Machine-learning estimates, not calculations

formula; symmetry; case; functional; result
diamond cubic Si; Fd-3m; Pd on Si's site next to interstitial Li; estimated HSE06; pair binding energy (energy cost of separating the pair) for Pd_Si^{-1} + Li_i^{+1} → (Pd_Si–Li_i)^{0} 0.68 eV
zinc-blende GaAs; F-43m; Ga on As's site next to Nb on Ga's site; surrogate HSE06; pair binding energy (energy cost of separating the pair) for neutral defects 1.87 eV
3C-SiC; -; interstitial Cl next to O substituting for Si (Cl_i–O_Si); ML-predicted HSE06; pair binding energy (energy cost of separating the pair) for O_Si^{0} + Cl_i^{-1} → (O_Si–Cl_i)^{-1} 2.47 eV
GaN; -; N interstitial next to a Ga interstitial (N_i–Ga_i); surrogate HSE06; pair binding energy (energy cost of separating the pair) for Ga_i^{+2} + N_i^{0} → (Ga_i–N_i)^{+2} 2.69 eV
ZnGaInO4; P2/m; N substituting for O next to Ca substituting for Zn (NO–CaZn), modeled as an ordered alloy; surrogate HSE06; pair binding energy (energy cost of separating the pair) for Ca_Zn^{0} + N_O^{+2} → (Ca_Zn–N_O)^{+2} 0.19 eV
AlN; -; Mn substituting for Al next to Ca substituting for Al (MnAl–CaAl); ML-HSE06; pair binding energy (energy cost of separating the pair) for Ca_Al^{-1} + Mn_Al^{0} → (Ca_Al–Mn_Al)^{-1} 0.3 eV
monoclinic ZrO2; P21/c; interstitial vanadium next to C substituting for O; surrogate HSE06; pair binding energy (energy cost of separating the pair) for C_O^{-2} + vanadium_i^{0} → (C_O–vanadium_i)^{-2} 0.66 eV
Ge; -; substitutional Ti next to substitutional Si (TiGe–SiGe); surrogate HSE06; pair binding energy (energy cost of separating the pair) for EF at the CBM -0.01 eV
alpha-Al2O3; R-3c; Ti substituting for Al next to Cd substituting for Al (TiAl–CdAl); estimated HSE06; pair binding energy (energy cost of separating the pair) for EF at midgap 0.67 eV
bixbyite In2O3; Ia-3; Ti on In's site next to W on In's site; surrogate HSE06; pair binding energy (energy cost of separating the pair) for neutral defects -0.51 eV
rutile (TiO2); -; Zn substituting for Ti next to Ag substituting for Ti (ZnTi–AgTi); ML-estimated HSE06; pair binding energy (energy cost of separating the pair) for Ag_Ti^{+1} + Zn_Ti^{+1} → (Ag_Ti–Zn_Ti)^{+2} 0.39 eV
InP; -; S substituting for P next to Mo substituting for In (SP–MoIn); ML-HSE06; pair binding energy (energy cost of separating the pair) for EF at the VBM -0.82 eV
alpha-quartz SiO2; P3221; I on O's site next to interstitial Be; ML-HSE06; pair binding energy (energy cost of separating the pair) for I_O^{0} + Be_i^{0} + e⁻ → (I_O–Be_i)^{-1} 0.83 eV
2H-WSe2; P63/mmc; O on Se's site next to interstitial Fe; ML-HSE06; pair binding energy (energy cost of separating the pair) for O_Se^{0} + Fe_i^{+2} → (O_Se–Fe_i)^{+2} 0.06 eV
monoclinic HfO2; P21/c; interstitial Fe next to Y substituting for Hf (Fe_i–Y_Hf); surrogate HSE06; pair binding energy (energy cost of separating the pair) for Y_Hf^{-1} + Fe_i^{+1} → (Y_Hf–Fe_i)^{0} 0.42 eV
quartz-type GeO2; -; Si substituting for Ge next to In substituting for Ge (SiGe–InGe); ML-HSE06; pair binding energy (energy cost of separating the pair) for In_Ge^{-1} + Si_Ge^{0} → (In_Ge–Si_Ge)^{-1} 0.13 eV
CuAu-I ordered InGaAs2; P-4m2; Be on In's site next to Si on Ga's site, an ordered alloy; estimated HSE06; pair binding energy (energy cost of separating the pair) for EF at midgap 0.24 eV
zircon (ZrSiO4); -; Hf substituting for Si next to Ba substituting for Si (HfSi–BaSi); ML-HSE06; pair binding energy (energy cost of separating the pair) for Ba_Si^{+2} + Hf_Si^{0} → (Ba_Si–Hf_Si)^{+2} 0.33 eV
ZrHfO4; Pc; O vacancy defect next to Zn substituting for Hf (VO–ZnHf), modeled as an ordered alloy; ML-HSE06; pair binding energy (energy cost of separating the pair) for Zn_Hf^{0} + Vac_O^{+2} → (Zn_Hf–Vac_O)^{+2} 1.38 eV
GaP; -; Ga vacancy defect next to Cu substituting for Ga (VGa–CuGa); ML-predicted HSE06; pair binding energy (energy cost of separating the pair) for Cu_Ga^{-2} + Vac_Ga^{-3} → (Cu_Ga–Vac_Ga)^{-5} -1.94 eV
2H-MoS2; P63/mmc; Be on Mo's site next to Zn on Mo's site; ML-HSE06; pair binding energy (energy cost of separating the pair) for Be_Mo^{0} + Zn_Mo^{0} → (Be_Mo–Zn_Mo)^{0} 1.09 eV
cubic diamond (C); -; interstitial Fe next to a lattice vacancy (Fe_i–Vac_C); ML-HSE06; pair binding energy (energy cost of separating the pair) for Vac_C^{-2} + Fe_i^{0} → (Vac_C–Fe_i)^{-2} 7.31 eV